Surrogate-model predictions

ZnTe, +3 state of interstitially diffusing Co, zinc-blende by ML-predicted HSE06 => migration barrier 0.86 eV
α-Al2O3 (R-3c), Br in place of one O atom next to Li at an Al site by ML-estimated HSE06 => binding energy associated with Br_O(+2) + Li_Al(+1) → Br_O–Li_Al(+3) 2.28 eV
monoclinic HfO2, complex of Nb on the Hf sublattice and As at a site normally held by O at nearest-neighbour separation by ML-estimated HSE06 (remark: shallow levels aren't counted) => (0/-1) level measured from the valence band maximum 4.16 eV
wurtzite AlN, chlorine on the nitrogen site next to substitutional magnesium on the aluminum sublattice by ML-predicted HSE06 (remark: shallow levels aren't counted) => thermodynamic 0/-1 level above the valence band 5.3 eV
monoclinic ZrO2 (P21/c), first-neighbour pair formed by the Ca_Zr substitutional defect and the Ag-on-Zr substitution by surrogate HSE06 (remark: shallow levels aren't counted) => 0/-1 charge-state transition energy above the VBM 0.86 eV
alpha-quartz SiO2 (P3221), Zn on the Si site next to a H_i interstitial by ML-HSE06 (remark: shallow levels aren't counted) => ε(+1/0) above the valence band maximum 0.74 eV
zinc-blende GaP, nearest-neighbor pair of a K interstitial and Sn replacing a Ga atom by ML-predicted HSE06 (remark: shallow levels aren't counted) => transition level above valence band (+2/0) 2.1 eV
InGaZnO4, +3 state of Ti interstitial, ordered crystalline by surrogate HSE06 => migration barrier 1.36 eV
β-Ga2O3, one Mn atom in place of a host Ga atom as a nearest neighbour of the Na interstitial by ML-predicted HSE06 => binding energy of the +3 complex -0.67 eV
4H-SiC, complex of substitutional P on the C site and one K atom in place of a host Si atom at nearest-neighbour separation by estimated HSE06 (remark: shallow levels aren't counted) => location of ε(+1/0) above the valence band edge 0.66 eV
hexagonal La2O3, Sb_La-Se_O complex by ML-estimated HSE06 => binding energy for Sb_La(0) + Se_O(0) → Sb_La–Se_O(0) 0.93 eV
bixbyite In2O3, La on In's site next to a vacancy of In by ML-predicted HSE06 (remark: shallow levels aren't counted) => depth of the +2/+1 level below the CBM 2.11 eV